At the ML-r2SCAN level, the Te7As7Au5(10-14) surface in R3c, No. 161 shows a vacuum work function of 4.94 eV. At the ML-r2SCAN level, a (021) slab of Mo3Mn2GaN (molybdenum manganese gallium nitride) in Cm, No. 8 shows a vacuum work function of 4.14 eV.